Predictions of a model fitted to DFT for known or invented materials:

When MnCe2Ag (F-43m) is calculated with ML-r²SCAN, the estimated bandgap energy is 0.0 eV.